Machine-learning estimates, not calculations

1. cubic LuMg(110)/cubic Dy₂O₃(110): ML-predicted r2SCAN+rVV10 (remark: this method failed a lab check: work of separation) work of separation 2 J/m2
2. P6/mmm VB2(10-11) on F-43m AlSb(110): ML-predicted r2SCAN+rVV10 (remark: this method failed a lab check: work of separation) work of separation 1.31 J/m2
3. cubic YSb(100)/anti-Ruddlesden-Popper Ca₄P₂O(001): ML-predicted r2SCAN+rVV10 (remark: this method failed a lab check: work of separation) work of separation 1.27 J/m2
4. Cmcm CrB(021) on P6222 TaGe2(10-11): ML-predicted r2SCAN+rVV10 work of separation 4.44 J/m2
5. hexagonal Cr₂AlC(0001)/monoclinic Nb₂O₅(100): ML-predicted r2SCAN+rVV10 (remark: this method failed a lab check: work of separation) work of separation 2.64 J/m2
6. bcc V(100)/CrB-type TaB(010): ML-predicted r2SCAN+rVV10 work of separation 5.03 J/m2
7. rock-salt GdSb(100)/GaSe(0001) [P6₃/mmc]: ML-predicted r2SCAN+rVV10 (remark: this method failed a lab check: work of separation) work of separation 0.68 J/m2
8. layered LiNbO₂(0001)/rhombohedral AlF₃(0001): ML-predicted r2SCAN+rVV10 work of separation 0.69 J/m2
9. bcc Mo(110)/hexagonal NbB₂(10-11): ML-predicted r2SCAN+rVV10 work of separation 4.5 J/m2
10. Nb(110) in contact with CdF₂(110) (fluorite type): ML-predicted r2SCAN+rVV10 (remark: this method failed a lab check: a work of adhesion's change between two substrates) work of separation 2.52 J/m2
11. P4/mbm Nb3Si2(110) on Pnma BaCl2(100): ML-predicted r2SCAN+rVV10 (remark: this method failed a lab check: work of separation) work of separation 1.02 J/m2
12. antifluorite Rh₂P(100)/orthorhombic Sb₂S₃(101): ML-predicted r2SCAN+rVV10 (remark: this method failed a lab check: work of separation) work of separation 2.9 J/m2
13. tetragonal Ta₂B(211)/NaCl-type ThGe(100): ML-predicted r2SCAN+rVV10 work of separation 3.15 J/m2
14. cubic Ti₂C(100)/hexagonal Tb(0001): ML-predicted r2SCAN+rVV10 work of separation 2.61 J/m2
15. fcc Ag(111)/hexagonal LiPd(10-10): ML-predicted r2SCAN+rVV10 work of separation 2.45 J/m2
16. cubic YPt₃(100)/hexagonal NiSb(10-11): ML-predicted r2SCAN+rVV10 work of separation 3.43 J/m2